# Learned estimates of DFT results for known or invented materials

ML-r2SCAN+rVV10 predicts that the neutral germanium vacancy in Bi2Ge2S7 [P1] (germanium-rich environment) has a formation energy of 1.97 eV. ML-HSE06 predicts that aluminum substituting for zinc in Cu2ZnGeSe4 [I-42m] (remark: further charges may be stable) has a transition level above valence band (+1/0) of 0.80 eV. ML-r2SCAN+U gives Hg2NiTeO6 [P21/c] (for T = 300 K) an isotopically pure lattice thermal conductivity of 3.03 W/(m K). ML-r²SCAN gives MoAs2S [P-1] a bulk modulus of 71 GPa. ML-r²SCAN predicts that Mg2In2Rh5Pb [P4/mmm] has a plasma frequency of 4.04 eV. ML-r2SCAN+rVV10 gives non-crystalline (Nb2O5)0.471(GeO2)0.529 (remark: a learned potential made the glass) a Young's modulus of 58 GPa. ML-r²SCAN gives MgTa7Ge [R32] a shear modulus of 60 GPa. ML-r²SCAN gives TbCu3NiAu [R-3m] a shear modulus of 53 GPa.